Machine-learning estimates

[ML-r²SCAN] NiPdGe2 (Fm-3m): resistivity ρ at 300 K = 21.5 μΩ·cm
[ML-r2SCAN+rVV10] Bi₄NiPt (P2/m): formation energy from the elements = -0.12 eV/atom